- Ba8Y8AlAg7S25 in Pccm, orthorhombic: ML-r2SCAN+rVV10 hole effective mass 1.03 mₑ
- Rb2Ca3Br8 in C2/m, monoclinic: ML-r2SCAN+rVV10 hole effective mass 7.7 mₑ
- LiTiCoSi in F-43m: ML-r2SCAN+rVV10 hole effective mass 1.40 mₑ
- TlInTe2Se7 in C2: ML-r2SCAN+rVV10 hole effective mass 0.66 mₑ
- Sr6DySbPtPb3 in F-43m: ML-r²SCAN hole effective mass 0.62 mₑ
- ZnHgSi2O6 in P2_1/c, monoclinic: ML-r2SCAN+U hole effective mass 4.5 mₑ
- K4MgMo3O12 in P-1, triclinic: ML-r²SCAN hole effective mass 27.6 mₑ
- Sr7CaMg4Cl24 in P4_2/mnm, tetragonal: ML-r2SCAN+rVV10 hole effective mass 5.5 mₑ
- DyNbO4 in C2/c: ML-r²SCAN hole effective mass 2.14 mₑ
- C9H12ClBr3O4 in P-1, triclinic: ML-r2SCAN+rVV10 hole effective mass 8.5 mₑ
- B20H36Sn2 in C2, monoclinic: ML-r2SCAN+rVV10 hole effective mass 4.4 mₑ
- Ba2CdAsP in Cmc21: ML-r2SCAN+rVV10 hole effective mass 0.49 mₑ
- LiSc2InS4 in R-3m: ML-r²SCAN hole effective mass 0.49 mₑ
- CaIr2S4N2O13 in C2: ML-r²SCAN hole effective mass 4.8 mₑ
- LuBe8Cu4B3Se16 in Pmmn, orthorhombic: ML-r2SCAN+rVV10 hole effective mass 0.96 mₑ
- Cs2CaSnCl6 in Fm-3m, cubic: ML-r2SCAN+rVV10 hole effective mass 1.35 mₑ
- Zn2Ga2Te3O11 in Pbca, orthorhombic: ML-r²SCAN hole effective mass 5.1 mₑ
- Al5As3S3 in P21: ML-r2SCAN+rVV10 hole effective mass 0.96 mₑ
- InAlHfO5 in P2/m, monoclinic: ML-r2SCAN+rVV10 hole effective mass 3.18 mₑ
- K2Gd2PtCl12 in Cmc2_1, orthorhombic: ML-r2SCAN+rVV10 hole effective mass 4.4 mₑ
- cesium hexabromouranate(V) (CsUBr6) in C2/m, monoclinic: ML-r2SCAN+rVV10 hole effective mass 5.4 mₑ
- RbBaNa4TaSnO8 in I-42m: ML-r²SCAN hole effective mass 6.2 mₑ
- Cu2MoSe4 in P-42m, tetragonal: ML-r2SCAN+rVV10 hole effective mass 0.92 mₑ
- CuC6N4H6 in P2_1/c, monoclinic: ML-r2SCAN+rVV10 hole effective mass 9.8 mₑ